Estimates, from a fitted model

Each compound, then its ML-estimated energy gap [eV]
Ca2AsBr | 2.43
Ba3InS4Br | 3.38
TiGe0.95Sn0.05Te3 | 0.14
AlAsO (Cc) | 1.86
La4Er3AgPtS12 | 1.74
Sr2Tl0.02Ga0.98TaO6 | 4.28
Na2ZnGe2S5.5O0.5 | 3.15
Ba2In0.98Ga0.02AsSe5 | 2.00
Ca3Ti2O5F4 | 3.57
NiAsS3 | 1.28
CaLa0.97Er0.03Cl3 (calcium lanthanum erbium chloride) | 1.84
ErNi0.96Sb0.94Ce0.06 | 0.13
Cd3SeO2 (P63mc) | 1.47
GaSb0.5P0.5 | 1.46
Mg2.99Ag0.01Sb2 (magnesium silver antimonide) | 0.84
V3Bi(SnO4)3 | 1.84
Pb2.25Ca0.75CO5 | 3.49
Mg2In2CoClO6 | 2.87
CrSeCl | 1.42
CePdO3 (cerium palladium oxide) | 1.64
SiGeS3 | 2.71
ZnF0.03Cl1.97 | 6.25
Cs2Br5SnCl (Fm-3m) | 3.21
Sb2S2.52Te0.48 | 1.23
Lu2NiS4 (lutetium nickel sulfide) | 1.20
Se0.6Rh0.4 | 0.53
Mg0.9Mn0.1O | 5.26
KSmZn3Hg2Te7 | 1.23
La0.74Sn1.26O2.28N0.66 | 2.42
lutetium oxyhydroxide (P21/m) | 5.71
Nd8S15Sb2 | 2.08
Lu4S3O4 | 2.85